1. As12GeMg20 in No. 204: ML-HSE estimated Eg 1.6 eV
2. Ba2AlTaO6 in P-1: ML-HSE estimated Eg 5.1 eV